Approximate values from a learned model for possibly hypothetical materials.

[ML-r2SCAN meta-GGA] Al16Ga3In4 in P4/mmm, tetragonal: permittivity at 633 nm (ε2) = 28
[ML-r2SCAN shifted to the HSE06 gap] Cu2Nb4CaSrO14 in P1, triclinic: refractive index at 589 nm (along c) = 2.2